## Zn10H4ClMnO4S (P-1, triclinic)
ML-r2SCAN+SOC results
r2SCAN gap with the coupling: 0.81 eV

## KLi2(NH2)3 (Cmcm, orthorhombic)
ML-r2SCAN+SOC results
r2SCAN gap with the coupling: 2.79 eV

## NaLiMgAlF7 (F-43m, cubic)
ML-r2SCAN+SOC results
r2SCAN gap with the coupling: 8.24 eV

## Cs2CaYAs2 (P-1, triclinic)
ML-r2SCAN+SOC results
r2SCAN gap with the coupling: 0.44 eV